* NiRh2Ir8 (C2/m): ML-HSE06 predicted band-gap energy 0.00 eV
* CaY2ZrTe6 (C2/m): ML-HSE06 predicted band-gap energy 1.14 eV
* Lu2Ru2O7 (Fd-3m): ML-HSE06 predicted band-gap energy 1.57 eV
* tetragonal Cu₆MnVTe₈ (copper manganese vanadium telluride) (P4̄m2): ML-HSE06 predicted band-gap energy 0.00 eV
* hexagonal Zr-V-Ru compound Zr₃VRu₄ (P6̄m2): ML-HSE06 predicted band-gap energy 0.00 eV
* trigonal GdGaAl₃₄N₃₆ (gadolinium gallium aluminum nitride) (P3m1): ML-G0W0 with spin-orbit coupling predicted band-gap energy 5.64 eV
* triclinic Li₂NpMo₂O₁₀ (lithium neptunium molybdenum oxide) (P1̄): ML-HSE06 predicted band-gap energy 3.91 eV
* trigonal Mg₅TeS₄ (P3m1): ML-HSE06 predicted band-gap energy 1.70 eV
* triclinic Ba₂Sr₉Mg₄In₃As₁₃ (P1̄): ML-HSE06 predicted band-gap energy 1.56 eV
* WS7F48 (Im-3m): ML-HSE06 predicted band-gap energy 6.99 eV
* tetragonal Sr₃Sc₂O₅Se (P4/mmm): ML-HSE06 predicted band-gap energy 4.00 eV
* Ca3SeO6 (P21/c): ML-HSEsol predicted band-gap energy 5.00 eV
* trigonal Sr₂SF₂ (P3̄m1): ML-HSE06 predicted band-gap energy 4.70 eV
* tetragonal Lu₂ThO₄Te (P4/mmm): ML-HSE06 predicted band-gap energy 2.04 eV
* monoclinic AgBi₅V₄O₁₈ (silver bismuth vanadium oxide) (Cm): ML-HSE06 with spin-orbit coupling predicted band-gap energy 3.40 eV
* InPaSe2 (R-3m): ML-HSE06 predicted band-gap energy 0.00 eV
* orthorhombic NiWTaO₆ (nickel tungsten tantalum oxide) (Cmmm): ML-HSE06 predicted band-gap energy 1.79 eV
* trigonal YTiSbO₆ (P312): ML-DD-r2SCANH with spin-orbit coupling predicted band-gap energy 5.64 eV
* triclinic Y₂Cu₄Ru₄S₇O₆ (P1): ML-HSE06 predicted band-gap energy 0.08 eV
* BaTaO2Sb (Pmc21): ML-HSE06 predicted band-gap energy 0.00 eV
* Rh2Se3 (Pbcn): ML-HSE06 predicted band-gap energy 0.30 eV
* orthorhombic Sr₇GeN₆ (Pbcn): ML-HSE06 predicted band-gap energy 2.18 eV
* trigonal Ca₂YS₃ (calcium yttrium sulfide) (P3̄m1): ML-HSE06 predicted band-gap energy 0.00 eV
* monoclinic K₂Pb₂US₆ (potassium lead uranium sulfide) (C2/m): ML-HSE06 predicted band-gap energy 1.98 eV